Approximate values: calculated results with some random noise added.

Evaluating the partitioning energy (bulk Si₀.₇₅Ge₀.₂₅ minus bulk Si) for lead occupying Ge or Si lattice sites at the interface of Si₀.₇₅Ge₀.₂₅ on (110)-oriented silicon (impurity sheet density 1.19×10¹⁴ cm⁻²) (remark: the alloy is an ordered stand-in) with approximate DFT-r2SCAN gives 0.10 eV.
For Sn in place of Ge or Si at the interface of Si0.5Ge0.5 on Si(001) (1.69×10¹⁴ per cm²) (remark: the alloy is an ordered stand-in), we find the approximate DFT-r2SCAN partitioning energy (bulk Si₀.₅Ge₀.₅ minus bulk Si) to be 0.00 eV.
Density functional theory with approximate DFT-HSE06 puts the partitioning energy (bulk Si₀.₇₅Ge₀.₂₅ minus bulk Si) for arsenic occupying Ge or Si lattice sites at the interface of Si₀.₇₅Ge₀.₂₅ on (110)-oriented silicon (impurity sheet density 1.19×10¹⁴ cm⁻²) (remark: the alloy is an ordered stand-in) at -0.05 eV.
Going by approximate DFT-HSE06, the impurity energy in bulk germanium relative to bulk silicon for interstitial chlorine at the interface of germanium grown on (110)-oriented silicon (impurity sheet density 1.59×10¹⁴ cm⁻²) (remark: another sort of site lies lower) should be about -0.1 eV.
Note on interstitial oxygen at the interface of Si₀.₇₅Ge₀.₂₅ grown on (110)-oriented silicon (impurity sheet density 1.19×10¹⁴ cm⁻²) (remark: the alloy is an ordered stand-in): partitioning energy (bulk Si₀.₇₅Ge₀.₂₅ minus bulk Si) with approximate DFT-HSE06 is -0.14 eV.
The approximate DFT-HSE06 data give the ΔE for solute transfer (bulk GaAs → bulk Al₀.₅Ga₀.₅As) for Fe_Al or Fe_Ga at the Al₀.₅Ga₀.₅As/GaAs(001) interface (impurity sheet density 1.56×10¹⁴ cm⁻²) as about 0.00 eV.
Within the approximate DFT-HSE06 approximation, the partitioning energy (bulk Si₀.₅Ge₀.₅ minus bulk Ge) for Bi_Ge or Bi_Si at the Si₀.₅Ge₀.₅/Ge(001) heterointerface (impurity sheet density 1.55×10¹⁴ cm⁻²) (remark: the alloy is an ordered stand-in) takes the value -0.13 eV.
According to approximate DFT-HSE06, the partitioning energy (bulk GaAs minus bulk Ge) for O as an interstitial at the interface of GaAs on Ge(110) (1.46×10¹⁴ per cm²) equals 0.63 eV.
The approximate DFT-r2SCAN number for the ΔE for solute transfer (bulk In₀.₅Ga₀.₅P → bulk In₀.₅Al₀.₅P) of As in place of P at the interface of In0.5Al0.5P on In0.5Ga0.5P(001) (1.55×10¹⁴ per cm²) is about 0.0 eV.
Question: For carbon substituted for germanium or silicon at the interface of Ge grown on Si(110) (impurity sheet density 1.59×10¹⁴ cm⁻²), what is the impurity energy in bulk germanium relative to bulk silicon in approximate DFT-HSE06? Answer: 0.18 eV.
Note on antimony substituted for nitrogen at the interface of In₀.₂₅Ga₀.₇₅N grown on GaN(0001) (impurity sheet density 2.85×10¹⁴ cm⁻²): ΔE for solute transfer (bulk GaN → bulk In₀.₂₅Ga₀.₇₅N) with approximate DFT-HSE06 is -0.56 eV.
For the impurity energy in bulk germanium relative to bulk silicon for interstitial oxygen at the interface of germanium grown on (111)-oriented silicon (impurity sheet density 1.95×10¹⁴ cm⁻²), the approximate DFT-r2SCAN value is about 1.35 eV.
